## Ba2In2O5 (barium indate) (space group Ima2), Cl_O, in the growth environment that most promotes this defect
ML-r2SCAN with HSE06 band edges results
remark: further charges may be stable
defect formation energy with E_F halfway between the VBM and CBM: 1.00 eV